# Machine-learning estimates for real and hypothetical materials (not calculations)

We ran ML-HSE06 + SOC on In0.3125Ga0.6875As/In0.5Ga0.5As on InP(110) (remark: this method failed a lab check) and found that its valence band offset (first layer relative to the second layer) is 0.06 eV. When CsNaCoO₃ (041) (space group Cmcm, No. 63) is calculated with ML-DFT-r2SCAN, the E_surf is 0.36 J/m^2. We ran ML-DFT-r2SCAN on Ir3Mn on amorphous SiO2 (remark: a learned potential made the glass; this method failed a lab check) and found that its Φm,eff is 4.78 eV. We ran ML-DFT-r2SCAN on Li₂HgHfF₈ (space group I-4, No. 82) and found that its electron effective mass is 0.87 m_0. When the CdSe(0001)/YCu₅ interface is calculated with ML-r2SCAN with HSE06 band edges (remark: this method failed a lab check), the Schottky barrier to the conduction band is -0.49 eV. When 1L WSSe (S side down)/Al(110) is calculated with ML-r2SCAN+rVV10 with HSE06 band edges (remark: this method failed a lab check), the Schottky barrier to the conduction band is 0.31 eV. When BaSc₂S₄ (space group Cmcm, No. 63) is calculated with ML-TASK, the predicted band gap is 1.85 eV. We ran ML-r2SCAN with HSE06 band edges on the α-Ga₂O₃(11-20)/Ca interface (remark: this method failed a lab check) and found that its Schottky barrier to the conduction band is 0.23 eV. We ran ML-DFT-r2SCAN on Ca₂MgY₂ (space group Cmmm, No. 65) and found that its predicted band gap is 0.00 eV. We ran ML-r2SCAN, averaged at 300 K, over all directions on RbTlCO₃ (space group C2/m, No. 12) and found that its average hole effective mass is 3.5 m_0. We ran ML-DFT-HSE06 on USSi (space group P4/nmm, No. 129) and found that its predicted band gap is 0.00 eV. When Cs₂MgSiSe₄ (010) (space group Pc, No. 7) is calculated with ML-BEEF-vdW, on RPBE's structures, the O adsorption energy (BEEF-vdW) is 1.14 eV. When AlSi6 (space group P-3m1) is calculated with ML-DFT-r2SCAN (remark: without LO-TO splitting), the ω_max(Γ) is 495 cm⁻¹. When Ba₆RhAu (20-1) (space group C2/m, No. 12) is calculated with ML-DFT-r2SCAN, the H adsorption energy (r2SCAN) is -0.62 eV. We ran an ML model of a dielectric-dependent hybrid + SOC on LaLuO₃/Sr₀.₅Ba₀.₅HfO₃ (substrate: LaLuO₃(001)) (remark: this method failed a lab check) and found that its conduction band offset (second layer relative to the first layer) is -1.43 eV. When amorphous S56Ge28Mg16 oxide is calculated with ML-r2SCAN+rVV10 (remark: a learned potential made the glass), the ρ is 3.16 g cm⁻³. We ran ML-DFT-r2SCAN on a-SiLaOxNy (Si:La = 83:17, O:N = 93:7) (remark: a learned potential made the glass) and found that its predicted gap with tail states is 3.87 eV. We ran ML-HSE06 + SOC on InAs/Zn0.8125Mg0.1875Te on CdS0.5625Se0.4375(001) (remark: this method failed a lab check) and found that its conduction band offset (second layer relative to the first layer) is 1.56 eV. We ran ML-DFT-r2SCAN on an isolated Pd solute atom in body-centered cubic Nb and found that its solution energy relative to the elemental solute is -0.89 eV. When ScIr₂O₆ (space group P-31m, No. 162) is calculated with ML-DFT-r2SCAN, the G is 74 GPa. When LiCaZr₂F₁₁ (100) (space group C2/m, No. 12) (from the bulk band edges) is calculated with ML-DFT-r2SCAN, the ionization potential is 10.13 eV. When La₃Ti₂Cr₁₀ (space group Cm, No. 8) is calculated with ML-DFT-r2SCAN, the orientation-averaged linear expansion coefficient α(300 K) is 12.5 ×10⁻⁶ K⁻¹. When Zr₃FeGa₃Ge₂ (10-10) (space group P-62m, No. 189) is calculated with an ML model of the study of adsorption in HSE06+D4 (starting from r2SCAN's structures), the energy change on oxygen adsorption using the HSE06 hybrid functional with Grimme's D4 dispersion is -2.04 eV. When amorphous Ta0.7Si0.3O1.43Hf0.61 on InAlAs2 is calculated with ML-r2SCAN with hybrid band edges (remark: a learned potential made the glass; this method failed a lab check), the conduction band offset (insulator relative to the semiconductor) is 1.28 eV.